At the ML-r2SCAN+rVV10 level, Na2InIrI6 (space group R3, rhombohedral) shows a CBM effective mass of 1.26 m₀. At the ML-r2SCAN+rVV10 level, Na3SbSe3 (space group P213, cubic) shows a CBM effective mass of 2.12 m₀. According to ML-r2SCAN+U, FeScLu2O6 (space group R3, rhombohedral) has a CBM effective mass of 28 m₀. At the ML-r2SCAN+rVV10 level, C6H12O2N2 (space group P-1) shows a CBM effective mass of 3.6 m₀. At the ML-r2SCAN+U level, Cs2MnSn3O8 (space group R-3m) shows a CBM effective mass of 0.34 m₀. At the ML-r2SCAN+rVV10 level, Pb3Se4 (space group C2/m, monoclinic) shows a CBM effective mass of 0.29 m₀. At the ML-r2SCAN+U level, Sc4MnVFe3O14 (space group R-3m, rhombohedral) shows a CBM effective mass of 4.4 m₀. According to ML-r2SCAN, Na4Rh3IrS8 (space group R-3m) has a CBM effective mass of 0.50 m₀. According to ML-r2SCAN+rVV10, MoB2S4 (space group Cccm, orthorhombic) has a CBM effective mass of 0.63 m₀. At the ML-r2SCAN+U level, Sr7(VO4)6 (space group P-1, triclinic) shows a CBM effective mass of 20.3 m₀. According to ML-r2SCAN+rVV10, Sn2YInS5 (space group Amm2) has a CBM effective mass of 0.42 m₀. According to ML-r2SCAN+rVV10, RbEuCu2Br4 (space group I222, orthorhombic) has a CBM effective mass of 0.63 m₀. According to ML-r2SCAN, SrBOF3 (space group P-421m, tetragonal) has a CBM effective mass of 0.57 m₀. According to ML-r2SCAN+U, Co3Mn3Po2O16 (space group Cm, monoclinic) has a CBM effective mass of 2.42 m₀. At the ML-r2SCAN+U level, Rb3Ce(PO4)2 (space group P-3m1) shows a CBM effective mass of 33 m₀. According to ML-r2SCAN, TiO(SO4) (space group Pna21, orthorhombic) has a CBM effective mass of 3.3 m₀. According to ML-r2SCAN, Ca3Pu2ThN6 (space group P-1, triclinic) has a CBM effective mass of 3.7 m₀. At the ML-r2SCAN level, Ti7O11N2 (space group P1, triclinic) shows a CBM effective mass of 4.0 m₀. At the ML-r2SCAN+rVV10 level, YCuTeSe (space group P21/c, monoclinic) shows a CBM effective mass of 0.45 m₀. At the ML-r2SCAN+U level, Ca2CrRu2O8 (space group P-1, triclinic) shows a CBM effective mass of 5.6 m₀. At the ML-r2SCAN level, BaAuF6 (space group P-1, triclinic) shows a CBM effective mass of 15.2 m₀. At the ML-r2SCAN level, Tm8Cu7AgSb2Se14 (space group Pnma, orthorhombic) shows a CBM effective mass of 0.52 m₀. At the ML-r2SCAN level, Ca4Lu6O13 (space group Amm2, orthorhombic) shows a CBM effective mass of 0.57 m₀. At the ML-r2SCAN+rVV10 level, C12H10Cl2CdN4S2 (space group C2/c, monoclinic) shows a CBM effective mass of 5.7 m₀.